Surrogate-model predictions for possibly hypothetical materials

At the ML-HSE06 level, tetragonal Cs4TeO5 (space group I4/m) shows a predicted minimum vertical gap between the valence and conduction bands of 3.58 eV.

According to ML-r2SCAN, orthorhombic ScCo2IrB (space group Amm2) has a solar absorptance of an opaque sample of 44.3 %.